Estimates for ideal, clean interfaces

Within ML-predicted r²SCAN+rVV10, rhombohedral CaCN₂(01-12) on rhombohedral GeSb₂Te₄(0001) is found to have a W_sep of 0.3 J/m^2.
tetragonal Sn(101) on InSe(0001) (P6₃/mmc) was studied in ML-predicted r²SCAN+rVV10 (remark: this method failed a lab check: work of separation), where its W_sep equals 0.3 J/m^2.
Within ML-predicted r²SCAN+rVV10, L12 NbIr₃(110) on orthorhombic Sr₃P₄(010) (remark: this method failed a lab check: work of separation) is found to have a W_sep of 3.4 J/m^2.
Within ML-predicted r²SCAN+rVV10, orthorhombic Pd₇Se₄(100) on orthorhombic Ta₃N₅(110) (remark: this method failed a lab check: work of separation) is found to have a W_sep of 1.5 J/m^2.
hexagonal Ru(0001) on trigonal GaPO₄(0001) was studied in ML-predicted r²SCAN+rVV10 (remark: this method failed a lab check: work of separation), where its W_sep equals 2.2 J/m^2.
Within ML-predicted r²SCAN+rVV10, monoclinic MoO₂(010) on rock-salt TbAs(100) is found to have a W_sep of 1.2 J/m^2.
tetragonal BiOBr(001) on tetragonal Cu₂S(101) was studied in ML-predicted r²SCAN+rVV10, where its W_sep equals 0.3 J/m^2.
Within ML-predicted r²SCAN+rVV10, bcc Nb(111) on tetragonal CuAl₂(110) is found to have a W_sep of 4.3 J/m^2.
hexagonal LaCu₂(0001) on orthorhombic Ag₅SbS₄(010) was studied in ML-predicted r²SCAN+rVV10 (remark: this method failed a lab check: work of separation), where its W_sep equals 2.1 J/m^2.
CsCl-type NdZn(110) on rutile IrO₂(100) was studied in ML-predicted r²SCAN+rVV10, where its W_sep equals 4.4 J/m^2.
CaCu5-type YCo₅(10-10) on orthorhombic Sc₂S₃(001) was studied in ML-predicted r²SCAN+rVV10 (remark: this method failed a lab check: work of separation), where its W_sep equals 2 J/m^2.
Within ML-predicted r²SCAN+rVV10, orthorhombic PtGeSe(010) on orthorhombic Al₄CO₄(010) is found to have a W_sep of 0.5 J/m^2.
cubic SrMg(100) on tetragonal FePt(101) was studied in ML-predicted r²SCAN+rVV10, where its W_sep equals 2.7 J/m^2.
tetragonal Ni₂B(110) on rhombohedral Bi₂Se₃(0001) was studied in ML-predicted r²SCAN+rVV10 (remark: this method failed a lab check: work of separation), where its W_sep equals 1.7 J/m^2.
Within ML-predicted r²SCAN+rVV10, Pm-3m HfIr3(100) on I4/mmm TiAl3(001) is found to have a W_sep of 6.7 J/m^2.
cubic Pd₃Sn(100) on cubic Si(110) was studied in ML-predicted r²SCAN+rVV10 (remark: this method failed a lab check: work of separation), where its W_sep equals 3.9 J/m^2.